Surrogate-model predictions

| Crystal | Theory | W_sep [J/m²] |
|---|---|---|
| I41md TaAs(103) on Cmcm Pd3Te2(021) | surrogate r²SCAN+rVV10 | 1.9 |